SiC₄S₄H₁₀ in P2₁ / an ML model of an optimally tuned hybrid / predicted bandgap energy: 6.01 eV
Ag2TeSeS2 in Cc / ML-DD-RSH-CAM with spin-orbit coupling / predicted bandgap energy: 1.79 eV
Y2Rh4Cl10F5 in Pnma / ML-HSE06 / predicted bandgap energy: 0.56 eV
AlHgRh₂F₁₁ in C2/c / ML-HSE06 / predicted bandgap energy: 3.03 eV